Machine-learning estimates, not calculations

compound; functional; work of interfacial separation [J/m^2]
P-6m2 TaN(10-11) on I4/mmm Pt2Si(101); surrogate r²SCAN+rVV10; 3.71